{"compound": "Mg₂TeNi₃As₄", "space_group": "P4̄m2", "method": "ML-r²SCAN", "intraband plasma frequency [eV]": 4.1}
{"compound": "GaNi₁₄W", "space_group": "P2₁/c", "method": "ML-r²SCAN", "intraband plasma frequency [eV]": 2.6}
{"compound": "Rh₂Ca", "space_group": "Ia3̄d", "method": "ML-r²SCAN, from the Fermi surface", "mean intraband plasma frequency [eV]": 4.4}
{"compound": "Zr6Co2Al", "space_group": "C2/m", "method": "ML-r²SCAN", "intraband plasma frequency [eV]": 2.6}
{"compound": "PtBaP₂", "space_group": "P2/m", "method": "ML-r²SCAN", "intraband plasma frequency [eV]": 1.8}
{"compound": "Hf₆CO₂", "space_group": "P3̄1m", "method": "ML-r²SCAN", "intraband plasma frequency [eV]": 2.6}
{"compound": "TaRhGa2", "space_group": "P4/mmm", "method": "ML-r²SCAN", "intraband plasma frequency [eV]": 5.0}
{"compound": "HfNb5Sn6", "space_group": "P-3m1", "method": "ML-r²SCAN", "plasma energy ħω_p (r2SCAN) [eV]": 2.8}
{"compound": "Ca3Lu2TcO9", "space_group": "P-3m1", "method": "ML-r²SCAN", "intraband plasma frequency [eV]": 0.4}
{"compound": "Sn₃La₃Ca", "space_group": "R3̄", "method": "ML-r²SCAN", "intraband plasma frequency [eV]": 1.3}
{"compound": "Sc2AgSn", "space_group": "Fm-3m", "method": "ML-r²SCAN", "intraband plasma frequency [eV]": 3.2}
{"compound": "BaSrCaZn", "space_group": "P4mm", "method": "ML-r²SCAN", "intraband plasma frequency [eV]": 2.7}